Learned estimates of DFT results for materials that may not exist

| Formula | Symmetry | Case | Method | Remark | Result |
|---|---|---|---|---|---|
| junction between β-AlGaO3 and β-Al0.75Ga1.25O3, pseudomorphic on β-Al0.25Ga1.75O3(−201) | - | - | an ML model of a dielectric-dependent hybrid+SOC | this method failed a lab check | band offset CBM(β-Al0.75Ga1.25O3) − CBM(β-AlGaO3) -0.26 eV |
| NbW2Ir3 | P4/mmm | (100) facet | an ML model of the study of adsorption in HSE06+D4 (starting from r2SCAN's structures) | - | E_ads of OH (HSE06+D4) -1.58 eV |
| V6SbTePd3S18 | C2/m | (20-1) facet | ML-r2SCAN+rVV10 | - | work function 5.49 eV |
| Al0.75Ga0.25As0.5625Sb0.4375/MgSe0.625Te0.375 on GaSb(110) | - | - | ML-HSE06+SOC | this method failed a lab check | band offset CBM(MgSe0.625Te0.375) − CBM(Al0.75Ga0.25As0.5625Sb0.4375) 0.23 eV |
| glassy SiAlCaBOx (Si:Al:Ca:B = 42:26:21:11) | - | - | ML-r2SCAN+rVV10 | a learned potential made the glass | density ρ 2.58 g/cm3 |
| Pb3BiTe2 | I4/mmm | (116) facet | ML-r²SCAN | - | surface energy per unit area 0.24 J/m2 |
| ThOsTa2O3 | Cmme | neutral vacant Th site (Va_Th), at the Th-rich extreme | ML-r²SCAN | - | defect formation energy 5.56 eV |
| amorphous Si9As18Ge73 | - | - | ML-r2SCAN with HSE06's shift | a learned potential made the glass; this method failed a lab check | estimated optical band gap E_g from the Tauc plot 0.56 eV |
| K2CaHfSe4 | P2/m | - | ML-r²SCAN | - | static ε_r 20.0 |
| glassy Zr-Hf-O-N (cation ratio Zr:Hf = 53:47, N/(N+O) = 0.5) | - | - | ML-r2SCAN with HSE06's shift | a learned potential made the glass; this method failed a lab check | estimated optical band gap E_g from the Tauc plot 3.05 eV |
| amorphous Si42Ca30Mo17Hf11 oxide | - | - | ML-r²SCAN | a learned potential made the glass | total dielectric constant (electronic + ionic) 9.4 |
| glassy WBaOx (W:Ba = 62:38) | - | - | ML-r2SCAN+rVV10 | a learned potential made the glass | modulus of elasticity 34.7 GPa |